Estimates, from a fitted model

For each compound: ML-estimated bulk modulus [GPa]; ML-estimated Young's modulus [GPa]; ML-estimated Debye θ [kelvins]; ML-estimated temperature of fusion [K]; ML-estimated Vickers hardness [HV]
NdSiTe₃ is 36 43.8 179 1255 192
K0.89Na0.11NbAg2Se4 is 20 23.1 146 986 136
GeBrO is 17 29.7 185 635 204
Sr2GeO4 is 90 109 401 2056 516
Tb₃Sc₃Si₂O₁₃ is 160 197 514 2169 1081
BMo₃Se₂ is 160 195 352 1791 855
Cd₂Pt₇O₁₆ is 210 172 337 1492 1023
Ce₀.₈₇Y₀.₁₃ is 21 32.4 136 828 32.7